# Machine-learning estimates for possibly hypothetical materials (not calculations)

We ran ML-r²SCAN+rVV10 with HSE06 band edges on Fd-3m MgRh2O4(100)/F-43m AlP(110) and found that its valence band step from the substrate to the film is -0.4 eV.
When the interface of SrTiO3 with Ca0.5Pb0.5Sn0.25Ti0.75O3, pseudomorphic on K0.5Ag0.5Ta0.75Sb0.25O3(001) is calculated with an ML model of a dielectric-dependent hybrid + SOC (remark: this method failed a lab check), the valence band step from the second layer to the first layer is -0.9 eV.
We ran ML-r2SCAN on amorphous silicon boron aluminum oxide (Si0.68B0.21Al0.11O1.84) (remark: a learned potential made the glass) and found that its static dielectric constant is 3.9.
When the (111) surface of Pd6In2B (space group Fm-3m) is calculated with ML-r2SCAN, the γ_surf is 1.2 J/m^2.